Estimates from a network trained on simulations for known or invented materials:

ML-r²SCAN gives NiAuS2 (P63/mmc) a reflectivity for light of wavelength 650 nm of 37 %.